Estimates, from a fitted model

For each compound: ML-estimated band gap [eV]; ML-estimated thermal conductivity κ [W/(cm K)]; ML-estimated incompressibility [GPa]; ML-estimated ΔH_f [eV/atom]
HgCl0.43I0.57: 2.61 0.0041 16.8 -0.45
Zn0.9Cd0.1S: 3.39 0.066 75 -1.0
Ca$_{0.9}$La$_{0.1}$WO$_4$: 4.58 0.028 86 -2.8
Ir$_{0.4}$Pb$_{0.6}$O$_2$: 0.58 0.031 89 -0.9
ScGa(TaO$_4$)$_2$: 4.73 0.033 212 -3.1
Eu$_2$MgGe$_2$Se$_6$O: 1.97 0.010 41.5 -1.4
Na$_2$AsSO$_4$F$_3$: 5.46 0.012 28.0 -2.1
CaLaBi$_2$S$_6$: 1.03 0.0069 52 -1.3
YPrO$_3$: 5.32 0.024 149 -3.8
Ba$_3$NdMgS$_6$: 2.96 0.009 53 -2.3
tetragonal Cu$_{0.635}$Ga$_{0.62}$Si$_{0.1125}$Sn$_{0.2625}$S$_2$ (I-42d, tetragonal): 1.95 0.016 57 -0.70
Gd5C2I9: 1.33 0.009 24.0 -1.4
tetragonal YbMnO$_4$ (I4$_1$22, tetragonal): 2.01 0.036 145 -2.5
K1.96Cs0.04Dy2Ti3O10: 3.36 0.019 132 -3.3
Mn$_2$Ta$_2$O$_7$: 3.08 0.029 163 -2.8
NaRh$_2$PS$_{10}$: 1.72 0.025 33.0 -0.50
Rb$_4$Sn$_3$PbI$_{12}$: 1.32 0.0029 13.9 -1.0
Rb$_{0.7}$K$_{0.3}$CeSiS$_4$: 2.84 0.011 31.0 -1.7
HPO: 5.76 0.041 10.5 -1.1
CsInZnS$_3$: 3.26 0.011 27.4 -1.1
K$_2$Gd$_2$PtS$_5$: 2.02 0.017 46.6 -1.7
Cs$_5$Ta$_2$Br$_9$O$_4$: 3.27 0.0042 12.9 -2.0
BaTa$_2$O$_6$ (barium metatantalate): 3.65 0.025 133 -3.2
NdCuS$_3$: 1.47 0.012 77 -1.3